Predictions of a model fitted to DFT for known or invented materials (not simulated directly).

Compound; Space group; Method; Result
monoclinic La5Mo2O12(111) surface; C2; ML-RPBE; adsorption energy of H by RPBE -0.24 eV
trigonal LaPt2ZnGa2(10-11) surface; P-3m1; ML-r2SCAN; adsorption energy of CO by r2SCAN -1.24 eV
monoclinic Mg4In2GeSb(100) surface; P21/m; ML-r2SCAN; adsorption energy of O by r2SCAN -1.23 eV
tetragonal TiNb4Rh5(101) surface; P4/mmm; an ML model of the study of adsorption in HSE06+D4 (starting from r²SCAN's structures); adsorption energy of H by HSE06+D4 -1.08 eV